Al4MgSSb4 in R-3, (3-2-12) slab | ML-r²SCAN+rVV10 | valence band maximum below the vacuum level: 5.12 eV
As4Ba3Ti in Pnma, (100) slab | ML-DFT-r2SCAN | valence band maximum below the vacuum level: 3.24 eV
AlLa3O6 in Cmc21, (110) slab | ML-r²SCAN+rVV10 | valence band maximum below the vacuum level: 4.83 eV
C7H8AgN3O4 in F-43m, (100) slab | ML-DFT-r2SCAN | valence band maximum below the vacuum level: 5.21 eV